Surrogate-model predictions

compound; theory; remark; ideal work of separation (W_sep) [J m⁻²]
film of LaRu2(110) on Cs2Se3(010); surrogate r²SCAN+rVV10; this method failed a lab check: work of separation; 1.62
P3121 IrGe4(10-10) on Cmcm LaRh(010); surrogate r²SCAN+rVV10; -; 2.43
P213 PtAl(110) on Fm-3m KI(110); surrogate r²SCAN+rVV10; this method failed a lab check: work of separation; 0.61
film of Mo3Ge(100) on Mo3Al2C(100); surrogate r²SCAN+rVV10; -; 4.8
film of SrTiO3(110) on Ho2O2Se(01-11); surrogate r²SCAN+rVV10; -; 0.95
film of AuI(001) on Sr3As4(110); surrogate r²SCAN+rVV10; -; 0.35
film of Sr2SnS4(100) on cubic GeTe(110); surrogate r²SCAN+rVV10; -; 0.45
film of TaN(10-11) (P-6m2) on hexagonal MoS2(0001); surrogate r²SCAN+rVV10; this method failed a lab check: work of separation; 1.87